Estimated by a model fitted to DFT

| Formula | Functional | Remark | Work of separation [J m⁻²] |
|---|---|---|---|
| P63/mmc Zr(10-10) on Pnma Ru4Si3(001) | ML-r²SCAN+rVV10 | - | 4.55 |
| film of tetragonal Ta2B (001) on tetragonal Ba3TiS5 (001) | ML-r²SCAN+rVV10 | this method failed a lab check: work of separation | 1.6 |
| Pm-3m LaZn(110) on Pm-3m BaNbO3(100) | ML-r²SCAN+rVV10 | - | 2.42 |
| film of monoclinic TaSe3 (001) on cubic Ag (111) | ML-r²SCAN+rVV10 | - | 1.01 |